Surrogate-model predictions for real and hypothetical materials:

BiSc(BO3)2 [R-3, No. 148] | ML-HSE06 | estimated minimum vertical band gap in the presence of SOC 4.46 eV
LiB3O5 (lithium triborate) [Pna21, No. 33] | ML-r2SCAN | estimated minimum vertical band gap in the presence of SOC 7.12 eV
Tl3Ga(SbO4)2 [C2/m, No. 12] | ML-HSE06 | estimated minimum vertical band gap in the presence of SOC 2.86 eV
Cs5AuSe12 [P21, No. 4] | ML-r2SCAN+rVV10 | estimated minimum vertical band gap in the presence of SOC 1.13 eV